ML estimates for materials that may not exist (not first-principles results):

formula, symmetry, theory, remark, result
La2Cu4GaGe3, "P-4m2, #115", ML-DFT-r2SCAN, -, enthalpy of formation -0.6 eV atom⁻¹
NbV3O10, Pc, ML-r2SCAN+U, -, enthalpy of formation -2.4 eV atom⁻¹
Mn3Bi4In6Al11O36, "P321, #150", ML-DFT-r2SCAN, -, bulk modulus B 159 GPa
"zinc indium gallium aluminum oxide glass (In/(Zn+In+Ga+Al) = 0.19, Ga/(Zn+In+Ga+Al) = 0.16, Al/(Zn+In+Ga+Al) = 0.12)", -, ML-r2SCAN+rVV10, a learned potential made the glass, per-atom formation energy -1.9 eV atom⁻¹
amorphous Sc40Ga28Zr22La10 oxide, -, ML-r2SCAN+rVV10, a learned potential made the glass, ρ 4.9 g cm⁻³
Ga(Te2)2, "C2, #5", ML-DFT-r2SCAN, -, estimated VBM–CBM gap 0.6 eV
CuScSnS3, "Pnma, #62", ML-DFT-r2SCAN, -, estimated VBM–CBM gap 1.2 eV
Ag0.5K0.5SbO3/PbSnO3 heterostructure grown on YSc0.25In0.75O3(001), -, an ML model of a dielectric-dependent hybrid + spin-orbit coupling, this method failed a lab check, E_c(PbSnO3) - E_c(K0.5Ag0.5SbO3) 2.1 eV